# Neural-network predictions for possibly hypothetical materials

With ML-HSE06, we obtain for CsTi2Cl7 [No. 13] a predicted band gap of 2.75 eV. Calculations on K2ZnSe2 [No. 72] with ML-r2SCAN+rVV10 yield a mean electron effective mass of 0.269 m_e. With ML-r2SCAN+rVV10, we obtain for the (010) face of Fr2SnAs2 [No. 72] a surface energy of 0.21 J/m2. With ML-r²SCAN, we obtain for ZrTe3 on top of InP (110) an interface energy of 0.46 J/m². With ML-r²SCAN, we obtain for the (010) surface of La2ScZn [Imm2] a surface energy of 0.88 J/m2. Calculations on C10H4O2S4 [No. 2] with ML-r2SCAN+rVV10 yield a predicted band gap of 1.75 eV. Calculations on Fm-3m Ir(110) on P3121 S(10-10) with ML-r2SCAN+rVV10 (remark: this method failed a lab check) yield a work of separation of 3.54 J/m². Calculations on the (10-11) surface of LiYMgF6 [P312] with ML-r²SCAN yield an ionization energy of 9.06 eV.